| Formula | Symmetry | Theory | Hole mass [m_e] |
|---|---|---|---|
| SrScO(BO3) | Pnma | ML-r²SCAN | 2.43 |
| niobium iridium selenide (NbIrSe4) | Pmn2_1 | ML-r2SCAN+rVV10 | 1.44 |
| magnesium tin telluride (MgSnTe2) | Pmc2_1 | ML-r2SCAN+rVV10 | 0.50 |
| C7H12GaBCl6N2 | P2_1 | ML-r2SCAN+rVV10 | 11.5 |
| V2RbP5O13 | Cmcm | ML-r2SCAN+U | 13.9 |
| calcium indium aluminum sulfide (CaInAlS4) | Cmcm | ML-r²SCAN | 1.31 |
| DyBO3 | R-3c | ML-r²SCAN | 1.87 |
| calcium magnesium chromium fluoride (CaMg3Cr8F48) | P-1 | ML-r2SCAN+U | 25.4 |
| Ca2PtSe | R-3m | ML-r2SCAN+rVV10 | 0.62 |
| La2I5 | P21/m | ML-r2SCAN+rVV10 | 6.6 |
| BeSe | F-43m | ML-r²SCAN | 0.56 |
| Ga2V3PO12 | Cm | ML-r2SCAN+U | 7.0 |
| C10H15FO2 | R3 | ML-r2SCAN+rVV10 | 12.5 |
| Sn2NaIBr4 | P2_12_12_1 | ML-r2SCAN+rVV10 | 1.19 |
| MgAl4V3B4O16 | P21/m | ML-r2SCAN+U | 23.3 |
| potassium thallium gallium fluoride (KTl2GaF6) | R-3 | ML-r²SCAN | 4.0 |
| C9H9NO3 | P-1 | ML-r2SCAN+rVV10 | 7.0 |
| Bi2GdO4I | P4/mmm | ML-r²SCAN | 0.82 |
| Ba5MgSi3WO15 | R3 | ML-r²SCAN | 9.5 |
| vanadium oxide (V2O5) | P4_12_12 | ML-r²SCAN | 3.5 |
| Hg4CdAs2I4 | P21 | ML-r2SCAN+rVV10 | 1.11 |
| La11N2O12F5 | P1 | ML-r²SCAN | 9.7 |
| LaNaOTe | P4/nmm | ML-r²SCAN | 0.76 |
| cesium yttrium gold oxide (CsY2AuO4) | P-3m1 | ML-r²SCAN | 2.03 |